{"formula": "Ti₅Se₄", "sg": "I4/m", "case": "v(Ti)×, Ti-rich", "xc": "ML-r2SCAN meta-GGA", "formation energy [eV]": 0.91}
{"formula": "(221)-oriented RuTiO₄ surface", "sg": "Cmmm", "xc": "ML-r2SCAN meta-GGA", "γ_surf [J m-2]": 1.23}
{"formula": "La(001) on Al2O3(11−20) (corundum structure)", "xc": "ML-r²SCAN+rVV10", "remark": "this method failed a lab check", "ideal work of separation [J m-2]": 1.73}
{"formula": "Tb3Dy3Rh2O12", "sg": "I4122", "case": "(110) surface", "xc": "ML-r2SCAN meta-GGA", "remark": "4f levels left out", "E_vac − E_VBM [eV]": 3.95}
{"formula": "Ba3Fe2Br4O11", "sg": "I41/a", "case": "(101) surface, from the bulk band edges", "xc": "ML-r2SCAN meta-GGA", "E_vac − E_VBM [eV]": 5.32}
{"formula": "amorphous Co75Ta12Zr13", "xc": "ML-r2SCAN meta-GGA", "remark": "a learned potential made the glass", "density [g/cm³]": 9.89}
{"formula": "(001)-oriented OsMg₂Ge surface", "sg": "P4/mmm", "xc": "ML-r²SCAN+rVV10", "electron work function [eV]": 4.03}
{"formula": "Pt₃Ge (112) [I4/mcm]/CdSe (110) [F4̄3m] contact", "xc": "ML-r²SCAN+rVV10 with HSE06 band edges", "remark": "this method failed a lab check", "electron injection barrier [eV]": 0.15}
{"formula": "V16Ag5Se15BrCl", "sg": "Pmmm", "xc": "ML-GGA-PBEsol", "predicted bandgap energy [eV]": 0.00}
{"formula": "Zn₃Ba₁₄P₆H₄O₃₀", "sg": "P1̄", "case": "at 300 K", "xc": "ML-r2SCAN meta-GGA", "κ_lat without phonon-isotope scattering [W/m·K]": 0.85}
{"formula": "interface of Al₀.₂₅Ga₀.₇₅As₀.₅₆₂₅Sb₀.₄₃₇₅ with In₀.₁₂₅Al₀.₃₁₂₅Ga₀.₅₆₂₅As, (001) orientation, at the in-plane lattice constant of GaAs", "xc": "ML-HSE06 + spin-orbit coupling", "remark": "this method failed a lab check", "E_c(In₀.₁₂₅Al₀.₃₁₂₅Ga₀.₅₆₂₅As) - E_c(Al₀.₂₅Ga₀.₇₅As₀.₅₆₂₅Sb₀.₄₃₇₅) [eV]": -0.16}
{"formula": "Cs5La3Ru4As4O24", "sg": "P1", "xc": "ML-r2SCAN meta-GGA", "shear elastic modulus [GPa]": 22.6}
{"formula": "HgBaTe₂", "sg": "I4/mcm", "xc": "ML-HSE06 hybrid DFT", "predicted bandgap energy [eV]": 1.23}
{"formula": "HfScY₂La₃BaO₁₂", "sg": "P1", "xc": "ML-HSE06 hybrid DFT", "high-frequency dielectric constant": 4.06}
{"formula": "Sm6Th2Mo3N28", "sg": "Cmmm", "xc": "ML-r2SCAN meta-GGA", "bulk modulus [GPa]": 109}
{"formula": "Sm₂RaSb₂P₂O₁₂", "sg": "P2/c", "xc": "ML-r2SCAN meta-GGA", "electron band mass [m_e]": 1.32}